formula, space group, method, conduction spin splitting coefficient α [eV Å]
K10CaB3PSe13, Pn-3, ML-r²SCAN with spin–orbit coupling, 0.0000
Na2USiN4, P2/m, ML-r²SCAN with spin–orbit coupling, 0.0000
BiGdV2O8, P-3m1, ML-r²SCAN with spin–orbit coupling, 0.0000
Sr4Ca2Se3Br6, R-3m, ML-r²SCAN with spin–orbit coupling, 0.0000
CsNaCeCl6, P-31c, ML-r²SCAN with spin–orbit coupling, 0.0000
C7H8N2Si, P21/c, ML-r²SCAN with spin–orbit coupling, 0.0000
Li3FrO2, Ibam, ML-r²SCAN with spin–orbit coupling, 0.0000
C19H15FO2, P-1, ML-r²SCAN with spin–orbit coupling, 0.0000
C2H6CdCl2B10, P21/c, ML-r²SCAN with spin–orbit coupling, 0.0000
SrGe3As2N2, P21, ML-r²SCAN with spin–orbit coupling, 0.1160
La7InNb24O72, P1, ML-r²SCAN with spin–orbit coupling, 0.0612
Se10H10Br2Cu2N2, P-1, ML-r²SCAN with spin–orbit coupling, 0.0000